Estimates from a network trained on simulations for materials that may not exist (not calculations).

| Compound | Theory | Remark | Work of interfacial separation [J/m^2] |
|---|---|---|---|
| tetragonal SrS2(112) with an orthorhombic Sb2Se3(101) overlayer | ML-r2SCAN+rVV10 | this method failed a lab check | 0.49 |